{"compound": "Sn2CaCs3Br9", "space_group": "P-3c1", "system": "gold at an interstitial site", "method": "an ML model of the study of a defect (r2SCAN+rVV10, against HSE06's band edges)", "remark": "further charges may be stable", "defect's formation energy in mid-gap, under the growth that favours it [eV]": 1.33}
{"compound": "SnIn2CdAs4", "space_group": "I-42m", "system": "aluminum at an interstitial site", "method": "an ML model of the study of a defect (r2SCAN, against HSE06's band edges)", "remark": "further charges may be stable", "defect's formation energy in mid-gap, under the growth that favours it [eV]": 1.86}
{"compound": "In2Cu2Se3S", "space_group": "C2", "system": "vacancy on the selenium sublattice, in the growth that favours it most", "method": "ML-r2SCAN with HSE06 band edges", "remark": "further charges may be stable", "formation energy with Fermi level in mid gap [eV]": 1.25}
{"compound": "YNaO2", "space_group": "P21", "system": "nitrogen replacing oxygen, in the growth that favours it most", "method": "ML-r2SCAN+rVV10 with HSE06 band edges", "remark": "further charges may be stable", "formation energy with Fermi level in mid gap [eV]": 1.64}
{"compound": "Mn9As2Se6", "space_group": "Pmm2", "system": "Fe on Mn's site, in the growth that favours it most", "method": "ML-r2SCAN with HSE06 band edges", "remark": "further charges may be stable", "formation energy with Fermi level in mid gap [eV]": 0.61}
{"compound": "HfMgLi2S4", "space_group": "I-4m2", "system": "vacancy on the magnesium sublattice, in the growth that favours it most", "method": "ML-r2SCAN+rVV10 with HSE06 band edges", "remark": "further charges may be stable", "formation energy with Fermi level in mid gap [eV]": 1.38}
{"compound": "TiFeRuSi", "space_group": "F-43m", "system": "P on Si's site, in the growth that favours it most", "method": "ML-r2SCAN with HSE06 band edges", "remark": "further charges may be stable", "formation energy with Fermi level in mid gap [eV]": 1.81}
{"compound": "In2PrAgTe4", "space_group": "I-4", "system": "manganese replacing indium, in the growth that favours it most", "method": "ML-r2SCAN+rVV10 with HSE06 band edges", "remark": "further charges may be stable", "formation energy with Fermi level in mid gap [eV]": 0.18}
{"compound": "Mg6Se5S", "space_group": "C2/m", "system": "vacancy on the selenium sublattice, in the growth that favours it most", "method": "ML-r2SCAN with HSE06 band edges", "remark": "further charges may be stable", "formation energy with Fermi level in mid gap [eV]": 0.08}
{"compound": "Sr3GeO", "space_group": "Pnma", "system": "boron replacing germanium, in the growth that favours it most", "method": "ML-r2SCAN+rVV10 with HSE06 band edges", "remark": "further charges may be stable", "formation energy with Fermi level in mid gap [eV]": 2.45}
{"compound": "Nb4Ta2O15", "space_group": "P63/mmc", "system": "chlorine replacing oxygen, in the growth that favours it most", "method": "ML-r2SCAN with HSE06 band edges", "remark": "further charges may be stable", "formation energy with Fermi level in mid gap [eV]": -0.39}
{"compound": "TiO2", "space_group": "Pbca", "system": "La on Ti's site, in the growth that favours it most", "method": "ML-r2SCAN with HSE06 band edges", "remark": "further charges may be stable", "formation energy with Fermi level in mid gap [eV]": 2.87}
{"compound": "Rb4Th2P6Se18", "space_group": "P-1", "system": "arsenic replacing selenium, in the growth that favours it most", "method": "ML-r2SCAN+rVV10 with HSE06 band edges", "remark": "further charges may be stable", "formation energy with Fermi level in mid gap [eV]": 1.11}
{"compound": "Ga2Se3", "space_group": "Cc", "system": "silicon replacing gallium, in the growth that favours it most", "method": "ML-r2SCAN+rVV10 with HSE06 band edges", "remark": "further charges may be stable", "formation energy with Fermi level in mid gap [eV]": 0.73}
{"compound": "SnCdK2TeSeS2", "space_group": "Cc", "system": "potassium self-interstitial, in the growth that favours it most", "method": "ML-r2SCAN with HSE06 band edges", "remark": "further charges may be stable", "formation energy with Fermi level in mid gap [eV]": 1.03}
{"compound": "InAl3O6", "space_group": "P-1", "system": "interstitial Al", "method": "an ML model of the study of a defect (r2SCAN, against HSE06's band edges)", "remark": "further charges may be stable", "defect's formation energy in mid-gap, under the growth that favours it [eV]": 3.21}
{"compound": "Ba7Bi4O", "space_group": "C2/m", "system": "interstitial H", "method": "an ML model of the study of a defect (r2SCAN+rVV10, against HSE06's band edges)", "remark": "further charges may be stable", "defect's formation energy in mid-gap, under the growth that favours it [eV]": 0.36}
{"compound": "CoPTe", "space_group": "Pca21", "system": "iron replacing cobalt", "method": "an ML model of the study of a defect (r2SCAN, against HSE06's band edges)", "remark": "further charges may be stable", "defect's formation energy in mid-gap, under the growth that favours it [eV]": 0.76}
{"compound": "NbAg3O2S2", "space_group": "Cmm2", "system": "tantalum replacing niobium, in the growth that favours it most", "method": "ML-r2SCAN+rVV10 with HSE06 band edges", "remark": "further charges may be stable", "formation energy with Fermi level in mid gap [eV]": 0.43}
{"compound": "orthorhombic perovskite ZrPbO3", "space_group": "Pbam", "system": "hydrogen at an interstitial site", "method": "an ML model of the study of a defect (r2SCAN, against HSE06's band edges)", "remark": "further charges may be stable", "defect's formation energy in mid-gap, under the growth that favours it [eV]": 0.72}
{"compound": "ScPSe3S", "space_group": "P-1", "system": "bromine replacing selenium, in the growth that favours it most", "method": "ML-r2SCAN+rVV10 with HSE06 band edges", "remark": "further charges may be stable", "formation energy with Fermi level in mid gap [eV]": 1.09}
{"compound": "InAsSe3", "space_group": "C2/m", "system": "C on As's site, in the growth that favours it most", "method": "ML-r2SCAN+rVV10 with HSE06 band edges", "remark": "further charges may be stable", "formation energy with Fermi level in mid gap [eV]": 2.61}
{"compound": "W3Gd2O12", "space_group": "P213", "system": "tungsten antisite on the gadolinium site, in the growth that favours it most", "method": "ML-r2SCAN with HSE06 band edges", "remark": "further charges may be stable", "formation energy with Fermi level in mid gap [eV]": 2.11}
{"compound": "RhGeS", "space_group": "P21", "system": "sulfur antisite on the germanium site, in the growth that favours it most", "method": "ML-r2SCAN with HSE06 band edges", "remark": "further charges may be stable", "formation energy with Fermi level in mid gap [eV]": 0.81}